Estimates for ideal, clean interfaces

{"formula": "Im-3m Ta(110) on R-3m CaGa2As2(11-20)", "xc": "surrogate r2SCAN+rVV10", "remark": "this method failed a lab check: work of separation", "work of interfacial separation [J m-2]": 2.62}
{"formula": "rhombohedral Sb(0001) grown on tetragonal Sn(101)", "xc": "surrogate r2SCAN+rVV10", "work of interfacial separation [J m-2]": 0.57}
{"formula": "P63/mmc InSe(0001) on Pmmn CrSBr(001)", "xc": "surrogate r2SCAN+rVV10", "work of interfacial separation [J m-2]": 0.2}
{"formula": "orthorhombic YAlO3(001) grown on γ-Sr2GeSe4(100)", "xc": "surrogate r2SCAN+rVV10", "work of interfacial separation [J m-2]": 0.74}
{"formula": "cubic RhSi(111) grown on antifluorite Rh2P(111)", "xc": "surrogate r2SCAN+rVV10", "work of interfacial separation [J m-2]": 3.84}
{"formula": "cubic ZrMo2(110) grown on cementite-type Cr3C(011)", "xc": "surrogate r2SCAN+rVV10", "work of interfacial separation [J m-2]": 6}
{"formula": "rutile RuO2(110) grown on cubic Ir(111)", "xc": "surrogate r2SCAN+rVV10", "work of interfacial separation [J m-2]": 2.09}
{"formula": "tetragonal TiAl3(001) grown on rhombohedral MgCN2(01-12)", "xc": "surrogate r2SCAN+rVV10", "remark": "this method failed a lab check: work of separation", "work of interfacial separation [J m-2]": 0.78}
{"formula": "Fm-3m Co2MnSi(110) on I-42d AgAlTe2(101)", "xc": "surrogate r2SCAN+rVV10", "remark": "this method failed a lab check: work of separation", "work of interfacial separation [J m-2]": 1.51}
{"formula": "hexagonal LaZn5(10-10) grown on fcc Al(110)", "xc": "surrogate r2SCAN+rVV10", "work of interfacial separation [J m-2]": 2.86}
{"formula": "tetragonal V3B2(100) grown on cubic TaN(100)", "xc": "surrogate r2SCAN+rVV10", "work of interfacial separation [J m-2]": 4.93}
{"formula": "Fm-3m Co(100) on Pnma Pt3Ge2(001)", "xc": "surrogate r2SCAN+rVV10", "work of interfacial separation [J m-2]": 2.82}
{"formula": "hexagonal Cr2AlC(0001) grown on fcc Pd(111)", "xc": "surrogate r2SCAN+rVV10", "work of interfacial separation [J m-2]": 5.99}
{"formula": "P63/mmc LaSeF(10-12) on Pnma Sr2Sn(001)", "xc": "surrogate r2SCAN+rVV10", "work of interfacial separation [J m-2]": 1.25}
{"formula": "tetragonal InBi(001) grown on tetragonal MoO2(001)", "xc": "surrogate r2SCAN+rVV10", "work of interfacial separation [J m-2]": 1.07}
{"formula": "Fm-3m Rh2P(111) on Cmcm Hf3AlN(010)", "xc": "surrogate r2SCAN+rVV10", "work of interfacial separation [J m-2]": 4.25}